Surrogate-model predictions

Calculations on Fm-3m LaSb(100) on Cmce BaB2Se6(001) with surrogate r²SCAN+rVV10 (remark: this method failed a lab check: work of separation) yield a work of separation (WoS) of 0.48 J/m2.

With surrogate r²SCAN+rVV10, we obtain for CuAu(101) on LiGaO2(010) (β-NaFeO2 structure) (remark: this method failed a lab check: a work of adhesion's change between two substrates) an interfacial cleavage energy of 1.14 J/m2.

Calculations on PrHg (100)/Ta3AlC2 (0001) with surrogate r²SCAN+rVV10 yield a work of separation (WoS) of 3.04 J/m2.

Calculations on cubic C (110)/K2HgO2 (110) with surrogate r²SCAN+rVV10 yield a work of separation (WoS) of 0.44 J/m2.